Surrogate-model predictions

[ML-predicted HSE06 hybrid DFT] 4H-silicon carbide, gallium-zinc pair (Ga_Si–Zn_Si): E_bind (positive = bound) for (Ga_Si–Zn_Si) (q = -2) from Ga_Si (q = -1) + Zn_Si (q = -1) = -0.34 eV
[ML-estimated HSE06 hybrid DFT] diamond cubic silicon, sulfur-lithium pair (S_Si–Li_i): E_bind (positive = bound) for (S_Si–Li_i) (q = +1) from S_Si (q = 0) + Li_i (q = +1) = 0.69 eV
[ML-HSE06 hybrid DFT] quartz (silica) (space group P3_221), beryllium-zinc pair (Be_Si–Zn_Si): E_bind (positive = bound) for (Be_Si–Zn_Si) (q = -3) from Be_Si (q = -1) + Zn_Si (q = -2) = -0.96 eV
[ML-estimated HSE06 hybrid DFT] anatase TiO2 (space group I41/amd), Mg on Ti's site next to Ta on Ti's site: E_bind (positive = bound) for (Mg_Ti–Ta_Ti) (q = +1) from Mg_Ti (q = 0) + Ta_Ti (q = +1) = 0.1 eV
[surrogate HSE06 hybrid DFT] cubic yttrium oxide (space group Ia-3), chlorine-selenium pair (Cl_O–Se_O): E_bind (positive = bound) for neutral defects = 0.38 eV
[ML-HSE06 hybrid DFT] beta-silicon nitride, carbon-zirconium pair (C_N–Zr_Si): E_bind (positive = bound) for (C_N–Zr_Si) (q = -2) from C_N (q = -1) + Zr_Si (q = -1) = -1.01 eV
[surrogate HSE06 hybrid DFT] molybdenite (molybdenum disulfide) (space group P6_3/mmc), barium-chlorine pair (Ba_Mo–Cl_S): E_bind (positive = bound) for neutral defects = 1.71 eV
[ML-estimated HSE06 hybrid DFT] zircon (ZrSiO4), manganese-sulfur pair (Mn_Si–S_O): E_bind (positive = bound) for E_F = E_v + E_g/2 = 0.69 eV
[ML-estimated HSE06 hybrid DFT] InGaZnO4 (space group P2/m), In on O's site next to Sn on Zn's site, an ordered alloy: E_bind (positive = bound) for (In_O–Sn_Zn) (q = 0) from In_O (q = -1) + Sn_Zn (q = +1) = 1.54 eV
[ML-predicted HSE06 hybrid DFT] ZB indium phosphide, fluorine-germanium pair (F_P–Ge_In): E_bind (positive = bound) for (F_P–Ge_In) (q = +3) from F_P (q = +2) + Ge_In (q = +1) = -0.44 eV
[ML-estimated HSE06 hybrid DFT] m-hafnium oxide, lithium-tellurium pair (Li_Hf–Te_O): E_bind (positive = bound) for neutral defects = 5.21 eV
[ML-predicted HSE06 hybrid DFT] Si2N2O (space group Cmc21), Al on Si's site next to Zr on Si's site: E_bind (positive = bound) for (Al_Si–Zr_Si) (q = -1) from Al_Si (q = -1) + Zr_Si (q = 0) = 0.05 eV
[surrogate HSE06 hybrid DFT] rutile SnO2 (space group P42/mnm), C on O's site next to interstitial O: E_bind (positive = bound) for (C_O–O_i) (q = +5) from C_O (q = +5) + O_i (q = 0) = 3.05 eV
[ML-HSE06 hybrid DFT] wurtzite ZnO (space group P63mc), vacancy of Zn next to interstitial Li: E_bind (positive = bound) for E_F = E_v + E_g/2 = 2.51 eV
[ML-HSE06 hybrid DFT] c-indium oxide, calcium-zinc pair (Ca_In–Zn_In): E_bind (positive = bound) for (Ca_In–Zn_In) (q = -1) from Ca_In (q = -1) + Zn_In (q = 0) = 0.36 eV
[ML-estimated HSE06 hybrid DFT] beta-gallium oxide, zirconium-nickel pair (Zr_Ga–Ni_i): E_bind (positive = bound) for (Zr_Ga–Ni_i) (q = +3) from Zr_Ga (q = +1) + Ni_i (q = +2) = -0.91 eV